Within ML-HSE06 with spin–orbit coupling, a Hg0.5625Zn0.4375S0.9375Se0.0625/ZnxMg1−xSe (x = 0.8125) heterostructure, pseudomorphic on GaAs(110) (remark: this method failed a lab check) is found to have a valence band offset E_v(first layer) − E_v(second layer) of 0.0 eV.
an AlAs/InxAl1−xAs (x = 0.5625) heterostructure, pseudomorphic on AlAs(001) was studied in ML-HSE06 with spin–orbit coupling (remark: this method failed a lab check), where its valence band offset E_v(first layer) − E_v(second layer) equals -0.5 eV.
Within ML-HSE06 with spin–orbit coupling, an InAs1−xPx (x = 0.25)/GaAs heterostructure, pseudomorphic on In0.625Al0.375As(001) (remark: this method failed a lab check) is found to have a valence band offset E_v(first layer) − E_v(second layer) of -0.2 eV.
a GaAs1−xSbx (x = 0.75)/In0.6875Al0.3125As0.625P0.375 heterostructure, pseudomorphic on GaAs(001) was studied in ML-HSE06 with spin–orbit coupling (remark: this method failed a lab check), where its valence band offset E_v(first layer) − E_v(second layer) equals 1.0 eV.
a Ge1−xSnx (x = 0.09375)/AlAs heterostructure, pseudomorphic on Ge0.9Sn0.1(001) was studied in ML-HSE06 with spin–orbit coupling (remark: this method failed a lab check), where its valence band offset E_v(first layer) − E_v(second layer) equals 1.2 eV.
Within ML-HSE06 with spin–orbit coupling, an In0.0625Ga0.9375As0.6875Sb0.3125/In0.6875Al0.3125As0.625P0.375 heterostructure, pseudomorphic on InP(001) (remark: this method failed a lab check) is found to have a valence band offset E_v(first layer) − E_v(second layer) of 0.6 eV.
an AlP1−xSbx (x = 0.5625)/HgxMg1−xS (x = 0.25) heterostructure, pseudomorphic on GaAs(001) was studied in ML-HSE06 with spin–orbit coupling (remark: this method failed a lab check), where its valence band offset E_v(first layer) − E_v(second layer) equals 2.0 eV.
a GaAs/In0.4375Ga0.5625As0.375Sb0.625 heterostructure, pseudomorphic on InP(001) was studied in ML-HSE06 with spin–orbit coupling (remark: this method failed a lab check), where its valence band offset E_v(first layer) − E_v(second layer) equals -0.5 eV.
Within ML-HSE06 with spin–orbit coupling, an In0.5Ga0.5As0.5625P0.4375/Al0.125Ga0.875As0.8125P0.1875 heterostructure, pseudomorphic on GaAs(001) (remark: this method failed a lab check) is found to have a valence band offset E_v(first layer) − E_v(second layer) of 0.1 eV.
a Zn0.1875Mg0.8125S0.0625Se0.9375/MgS0.3125Se0.5625Te0.125 heterostructure, pseudomorphic on CdS(001) was studied in ML-HSE06 with spin–orbit coupling (remark: this method failed a lab check), where its valence band offset E_v(first layer) − E_v(second layer) equals -0.3 eV.
Within ML-HSE06 with spin–orbit coupling, an AlxGa1−xAs (x = 0.8125)/Zn0.6875Mg0.3125S0.5625Se0.4375 heterostructure, pseudomorphic on GaAs(110) (remark: this method failed a lab check) is found to have a valence band offset E_v(first layer) − E_v(second layer) of 1.2 eV.
a Si1−xGex (x = 0.875)/Si1−xSnx (x = 0.03125) heterostructure, pseudomorphic on Si(001) was studied in ML-HSE06 with spin–orbit coupling (remark: this method failed a lab check), where its valence band offset E_v(first layer) − E_v(second layer) equals 0.8 eV.